A fitted model's guesses for possibly hypothetical materials.

[ML-r2SCAN+rVV10 with HSE06 band edges] fcc actinium(111) on top of tetragonal palladium sulfide (001) (remark: this method failed a lab check): φBn = -0.2 eV
[ML-r2SCAN meta-GGA] V₄RuGaC₂ (P-6m2): plasma energy ħω_p = 3.4 eV